Estimates, from a fitted model

Table. ML-estimated band gap [eV].
CaSe$_{0.8}$S$_{0.2}$ = 3.94
AlAs0.13Sb0.87 = 1.60
Sr$_2$YSbO$_6$ = 4.14
Tb$_2$VCoO$_6$ = 1.03
Bi$_{1.3}$In$_{0.7}$Se$_3$ = 0.74
CuIn$_{0.9}$Al$_{0.1}$Se$_2$ (space group I-42d, tetragonal) = 1.10
YIrO$_4$ = 0.17
In$_{0.73}$Ga$_{0.27}$N = 1.32
Sr$_{0.98}$Eu$_{0.02}$LiSb (space group Pnma, orthorhombic) = 1.27
Ba$_2$Mg(ClSe)$_2$ = 3.52
Sr$_3$N$_2$ (space group Ia-3, cubic) = 1.02
CuLiSe$_4$ (space group P2$_1$/m, monoclinic) = 1.00
CN$_{0.8}$O$_{0.2}$ = 3.46
Ga2PtCl8 = 2.91
Yb$_{1.88}$Lu$_{0.12}$CdS$_4$ = 2.42
Mg$_2$GeS$_4$ = 3.15